These calculated values have been blurred a little, so none is exact

Within approximate HSE06, a complex of Al at a Hf site and Ta in place of one Hf atom in HfO2 (Pca21) (remark: some electrons of Al_Hf–Ta_Hf(-3) may be the host's own) is found to have a thermodynamic -2/-3 level above the valence band of 4.95 eV.